Estimates, from a fitted model

It is known that Mg2ZnN2 has an ML-estimated band gap energy of 1.89 electron volts.
PbS0.85O0.15 has an ML-estimated band gap of approximately 0.79 electronvolts.
In O0.22S0.78 the ML-estimated bandgap is 2.28 electronvolts at room temperature.
The ML-estimated energy gap of Cs5BiY4Se12, for what it's worth, is 1.8 electron-volts.
Similarly, the ML-estimated band gap of TeSeO5 is 4.04 electronvolts.
At ambient conditions the ML-estimated band gap of Cs2Ge3HgSe8 is 2.24 eV.
ordered NaScSe0.5S1.5 shows an ML-estimated band gap of around 2.8 electron volts.
Ni2BaO2Cl2, ML-estimated fundamental band gap: 3.69 eV (RT)
Meanwhile, the ML-estimated forbidden gap of Pd2InRbS6 is 1.47 eV.
BaLiB0.95Er0.05O3 is characterized by a room-temperature ML-estimated band gap E_g of 5.70 eV.
The room-temperature ML-estimated band gap E_g of Li0.6204Ag0.0396CoO2 is 2.03 electron volts.
Exercise 4. Use the fact that the ML-estimated band gap of Cd4Ge0.94Si0.06S6Co0.005 is 2.97 electron volts.
Slide 4: RuP2.25Nb0.75GeO11 at a glance
ML-estimated band gap: 1.91 eV
HfSe3Zn is described by an ML-estimated fundamental band gap of 1.5 eV.
If I recall correctly, Ba2CrReO6 has an ML-estimated band gap of 0.84 eV.
CsSn0.68Ge0.32Br3 sample notes — ML-estimated band gap energy should be 1.92 eV.